According to ML-DFT-r2SCAN, monoclinic CuIrZr4P2 (Pm) has a states at the Fermi level of 0.58 per eV per atom.
According to ML-DFT-r2SCAN, tetragonal InV2Nb (P4/mmm) has a states at the Fermi level of 0.38 per eV per atom.
At the ML-DFT-r2SCAN level, VMo2B2 (P4/mbm) shows a states at the Fermi level of 0.49 per eV per atom.
At the ML-r2SCAN+rVV10 level, La4ScTe5 (I4/mmm) shows a states at the Fermi level of 0.68 per eV per atom.
At the ML-r2SCAN+U level, orthorhombic Pd3SnNi2O8 (Pmc21) shows a states at the Fermi level of 0.10 per eV per atom.
According to ML-DFT-r2SCAN, orthorhombic Ga2Cu5Co (Pbam) has a states at the Fermi level of 0.31 per eV per atom.
According to ML-DFT-r2SCAN, Zr2SbS (R-3m) has a states at the Fermi level of 0.55 per eV per atom.
At the ML-DFT-r2SCAN level, tetragonal RhIrAl3Mn2Mg3 (P-42m) shows a states at the Fermi level of 0.31 per eV per atom.
According to ML-DFT-r2SCAN, orthorhombic AlRh2Y6 (Immm) has a states at the Fermi level of 0.8 per eV per atom.
At the ML-DFT-r2SCAN level, Cr3Ge2B3Pd4Rh3 (C2/m) shows a states at the Fermi level of 0.34 per eV per atom.
According to ML-DFT-r2SCAN, tetragonal GaMoPt2 (P4/mmm) has a states at the Fermi level of 0.47 per eV per atom.
At the ML-DFT-r2SCAN level, hexagonal AlZn2Be5 (P63/mmc) shows a states at the Fermi level of 0.17 per eV per atom.
According to ML-DFT-r2SCAN, orthorhombic Au2PtSr6 (Pnnm) has a states at the Fermi level of 0.47 per eV per atom.
According to ML-DFT-r2SCAN, Sr2Cu3Sn5 (Ibam) has a states at the Fermi level of 0.29 per eV per atom.
At the ML-DFT-r2SCAN level, monoclinic AlIn2La8 (C2/m) shows a states at the Fermi level of 1.0 per eV per atom.
At the ML-DFT-r2SCAN level, monoclinic TaTiSn2N4 (P2/m) shows a states at the Fermi level of 0.30 per eV per atom.